{"compound": "Li2MgBr4", "space_group": "Cmmm", "system": "Se on the Br site", "method": "ML-DD-RSH-CAM", "remark": "further charges may be stable", "transition level above valence band (0/-1) [eV]": 2.89}
{"compound": "Y3AlO6", "space_group": "Cmc21", "system": "Cl on the O site", "method": "ML-DFT-HSE06", "remark": "further charges may be stable", "transition level above valence band (0/-1) [eV]": 5.44}
{"compound": "Ba3MoO6", "space_group": "P21/c", "system": "Nb on Mo's site", "method": "ML-r2SCAN with HSE06 band edges", "remark": "further charges may be stable", "transition level above valence band (0/-1) [eV]": 1.13}
{"compound": "Li2MgSiTe4", "space_group": "Pc", "system": "vacant Li site", "method": "ML-r2SCAN with HSE06 band edges", "remark": "further charges may be stable", "transition level above valence band (0/-1) [eV]": 0.50}
{"compound": "Ca2ZrO4", "space_group": "Pbam", "system": "Sn on Zr's site", "method": "ML-DFT-HSE06", "remark": "further charges may be stable", "transition level above valence band (0/-1) [eV]": 4.73}
{"compound": "Li3BSe3", "space_group": "Pnma", "system": "Br on the Se site", "method": "ML-r2SCAN with HSE06 band edges", "remark": "further charges may be stable", "transition level above valence band (0/-1) [eV]": 2.79}
{"compound": "Cu3NbO4", "space_group": "P-43m", "system": "W on the Nb site", "method": "ML-DFT-HSE06", "remark": "further charges may be stable", "transition level above valence band (0/-1) [eV]": 2.01}
{"compound": "Sr2DyNbO6", "space_group": "P21/c", "system": "W on the Nb site", "method": "ML-DFT-HSE06", "remark": "further charges may be stable; 4f levels left out", "transition level above valence band (0/-1) [eV]": 4.47}